Estimates, from a fitted model

# ML-estimated volume per atom [Å³]; ML-estimated formation enthalpy [eV/atom]; ML-estimated polycrystalline bulk modulus [GPa]
Ba3Zr3Cd2Se11 | 28, -1.6, 49
YbTlAsO4F | 14.9, -2.4, 72
Li5.88H0.12PSe5I | 22, -1.1, 25
Yb3Pd6Sn5 | 20, -0.8, 100
Cs3V2FeO8 | 18.3, -2.3, 42
Rb5InSe4 | 37, -1.3, 18
HoAgSe2 | 25, -1.4, 56
TbAu3Mg7 | 21, -0.46, 63
K5As2O | 30, -0.8, 20
Ce5Rh2 | 28, -0.53, 37
CsSeO2F | 21, -1.7, 17
Eu4B2N4Cl5 (P-42_1c, No. 114) | 18.6, -1.9, 55
NiH16C4Cl2N4O8 | 9.6, -0.75, 20
Rb2Pr3Tl14O14 | 21, -1.4, 32
ScPt2Sb3 | 21, -0.76, 120
Si6GeH14S2F4 | 14.0, -0.59, 10
CuSi4Bi2O12 | 13.3, -2.4, 62
CuH7C5SIO5 | 12.0, -0.53, 15
Li6Nb8P5O35 | 12.0, -2.7, 75
Ca2ScInO5 (Ima2, No. 46) | 13.8, -3.1, 130
Hf2AgAs3O12 | 14.9, -2.2, 100
Na3Mn1.2Fe0.8SbO6 | 11.6, -1.9, 110
SmAl3Pb1.6Zn0.4O8 | 14.4, -2.9, 90
K3Sr2B6O12F | 13.1, -2.9, 53